Estimates, from a fitted model

AlRu5 features an ML-estimated highest phonon frequency of 310 wavenumbers.
SrTi5.4Mo0.6O13 features an ML-estimated band gap of 2.65 electron volts.